## 1L-InSe in contact with In(001)
ML-r2SCAN+rVV10 with HSE06 band edges results
remark: this method failed a lab check
electron injection barrier: 0.14 eV

## FeCo2Pt5 (space group Pbam, no. 55)
ML-DFT (r2SCAN) results
plasma frequency: 4.84 eV

## 1L-GaS in contact with TaC(100)
ML-r2SCAN+rVV10 results
unrelaxed interfacial cleavage energy: 0.70 J m-2

## KRbMg2CSO4 (space group P63/mmc, no. 194)
ML-DFT (r2SCAN) results
remark: without LO-TO splitting
top zone-centre optical mode: 1653 cm⁻¹

## Zn3Sb2P4 (space group P21, no. 4)
ML-r2SCAN+rVV10 results
average lattice thermal conductivity κ_L at 300 K without isotope scattering (Boltzmann transport equation, r2SCAN): 7.7 W m-1 K-1

## 1L-HfSe2 in contact with IrTe2
ML-r2SCAN+rVV10 results
unrelaxed interfacial cleavage energy: 0.28 J m-2

## ZrTi5Al6WC4 (space group P6/mmm, no. 191)
ML-DFT (r2SCAN) results
plasma frequency: 3.02 eV

## amorphous Si64Na18P11B7 oxide
ML-DFT (r2SCAN) results
remark: a learned potential made the glass
total dielectric constant (electronic + ionic): 4.66

## Pmmn Ag3Sn(100) on P-3m1 MgBr2(0001)
ML-r2SCAN+rVV10 with HSE06 band edges results
remark: this method failed a lab check
electron injection barrier: 1.72 eV

## amorphous Ca77Zn16Zr7 alloy
ML-DFT (r2SCAN) results
remark: a learned potential made the glass; the modulus is about 15% above a fully relaxed glass's
modulus of elasticity: 19.8 GPa

## PaNp4S10 (space group P-6m2, no. 187)
ML-DFT (r2SCAN) results
plasma frequency: 0.56 eV

## LuYO2(O2) (space group Cm, no. 8), N dopant on an O site
ML-r2SCAN with HSE06 band edges results
remark: further charges may be stable
trap level E_t − E_v (0/-1): 2.66 eV

## 1L-SnSe2 in contact with AuAl2(111)
ML-r2SCAN+rVV10 with HSE06 band edges results
remark: this method failed a lab check
electron injection barrier: 0.07 eV

## Ag3PuBr8 (space group P-62m)
ML-r2SCAN+rVV10 results
formation energy per atom: -0.86 eV/atom

## Hf2CdOsN3 (space group P1, no. 1)
ML-DFT (r2SCAN) results
formation energy per atom: -1.03 eV/atom

## CuPd(110) coating on IrO2(100)
ML-r2SCAN+rVV10 results
remark: this method failed a lab check
work of interfacial separation per unit area: 2.40 J m-2